Estimated by a model fitted to DFT

Crystal & Space group & Case & Method & Remark & Result \\
\hline
2H-WSe2 & P63/mmc & Cl on Se's site next to interstitial Be & surrogate HSE06 & shallow levels aren't counted & trap level E$_t$ − E$_v$ (3+/2+) 0.35 eV \\
Ge & - & carbon-tellurium pair (CGe–TeGe) & estimated HSE06 & shallow levels aren't counted & trap level E$_t$ − E$_v$ (2+/+) 0.37 eV \\